These calculated values have been blurred a little, so none is exact.

Here the E_b (solute–vacancy, positive = attractive) for Re migration by the vacancy mechanism in Ta (Im-3m, bcc, on Ta's site, paired with a vacancy of Ta) is given by approximate DFT-r2SCAN as about 0.2 eV.
In this work, the E_b (solute–vacancy, positive = attractive) for vacancy-mediated germanium diffusion on the iridium sublattice in Ir at the approximate DFT-r2SCAN level is about 0.4 eV.
Q: What is the approximate DFT-r2SCAN E_b (solute–vacancy, positive = attractive) for vacancy-mediated gallium diffusion on the molybdenum sublattice in Mo? A: 0.3 eV.
System: Re migration by the vacancy mechanism in Ti (P63/mmc, hcp, on Ti's site, paired with a vacancy of Ti); functional: approximate DFT-r2SCAN; E_b (solute–vacancy, positive = attractive): 0.29 eV.
With approximate DFT-r2SCAN, the E_b (solute–vacancy, positive = attractive) for vacancy-mediated tungsten diffusion on the copper sublattice in Cu is 0.05 eV.
Checked the approximate DFT-r2SCAN E_b (solute–vacancy, positive = attractive) for vacancy-mediated rhenium diffusion on the iridium sublattice in Ir and got -0.07 eV.
When vacancy-mediated cobalt diffusion on the niobium sublattice in Nb is treated with approximate DFT-r2SCAN, the E_b (solute–vacancy, positive = attractive) is about 0.33 eV.
According to approximate DFT-r2SCAN, the E_b (solute–vacancy, positive = attractive) for Mo migration by the vacancy mechanism in Ni (Fm-3m, fcc, on Ni's site, paired with a vacancy of Ni) equals about 0.08 eV.
Modelling vacancy-mediated tungsten diffusion on the niobium sublattice in Nb with approximate DFT-r2SCAN, one finds that the E_b (solute–vacancy, positive = attractive) is about 0.1 eV.
Result for vacancy-mediated gallium diffusion on the gold sublattice in Au, approximate DFT-r2SCAN level, E_b (solute–vacancy, positive = attractive): 0.13 eV.
Using approximate DFT-r2SCAN, we find that the E_b (solute–vacancy, positive = attractive) for vacancy-mediated aluminum diffusion on the rhodium sublattice in Rh is about -0.06 eV.
The approximate DFT-r2SCAN functional places the E_b (solute–vacancy, positive = attractive) for vacancy-mediated molybdenum diffusion on the tungsten sublattice in W at about 0.1 eV.
The table lists the approximate DFT-r2SCAN E_b (solute–vacancy, positive = attractive) for vacancy-mediated germanium diffusion on the rhodium sublattice in Rh as about 0.21 eV.
Our approximate DFT-r2SCAN estimate of the E_b (solute–vacancy, positive = attractive) for vacancy-mediated gold diffusion on the iridium sublattice in Ir is about 0.33 eV.
